Sr3CaPd (C2/m) by ML-r²SCAN, quasi-harmonic to first order → average linear CTE at 300 K (r2SCAN) 17.7 10⁻⁶/K
YPdCa (F-43m) by ML-r²SCAN, quasi-harmonic to first order → average linear CTE at 300 K (r2SCAN) 13.7 10⁻⁶/K
ScCo3Ge2 (C2/m) by ML-r²SCAN → direction-averaged coefficient of linear thermal expansion (CLTE) at 300 K 11.3 10⁻⁶/K
LuGa10Sb7O34 (I41/amd) by ML-r²SCAN, quasi-harmonic to first order → average linear CTE at 300 K (r2SCAN) 5.3 10⁻⁶/K
Ni6Bi2B (P-3m1) by ML-r²SCAN, quasi-harmonic to first order → average linear CTE at 300 K (r2SCAN) 15.6 10⁻⁶/K
thiospinel CuV$_{2}$S$_{4}$ by ML-r²SCAN, quasi-harmonic to first order → average linear CTE at 300 K (r2SCAN) 10.0 10⁻⁶/K
YPt$_{4}$As$_{2}$ (P4$_{2}$/mnm) by ML-r²SCAN → direction-averaged coefficient of linear thermal expansion (CLTE) at 300 K 11.2 10⁻⁶/K
Mg$_{3}$Si$_{6}$P$_{8}$ (Pc) by ML-r²SCAN+rVV10 → direction-averaged coefficient of linear thermal expansion (CLTE) at 300 K 4.7 10⁻⁶/K
ZnSnTeO$_{6}$ (P4$_{2}$nm) by ML-r²SCAN, quasi-harmonic to first order → average linear CTE at 300 K (r2SCAN) 5.5 10⁻⁶/K
HgCu$_{2}$PS$_{4}$ (Pmn2$_{1}$) by ML-r²SCAN → direction-averaged coefficient of linear thermal expansion (CLTE) at 300 K 12.4 10⁻⁶/K
ZrAlGaSi$_{2}$Pt (Pnma) by ML-r²SCAN → direction-averaged coefficient of linear thermal expansion (CLTE) at 300 K 10.5 10⁻⁶/K
BeSiN$_{2}$ (Pmc2$_{1}$) by ML-r²SCAN → direction-averaged coefficient of linear thermal expansion (CLTE) at 300 K 3.2 10⁻⁶/K
CsNaRe2O8 (P-3m1) by ML-r²SCAN, quasi-harmonic to first order → average linear CTE at 300 K (r2SCAN) 23.8 10⁻⁶/K
MgBeSnSiN$_{4}$ (Pc) by ML-r²SCAN → direction-averaged coefficient of linear thermal expansion (CLTE) at 300 K 4.5 10⁻⁶/K
LaGeAsO$_{6}$ (P312) by ML-r²SCAN, quasi-harmonic to first order → average linear CTE at 300 K (r2SCAN) 4.3 10⁻⁶/K
Ge$_{9}$Bi$_{3}$Mo$_{20}$ (I4/mcm) by ML-r²SCAN → direction-averaged coefficient of linear thermal expansion (CLTE) at 300 K 8.4 10⁻⁶/K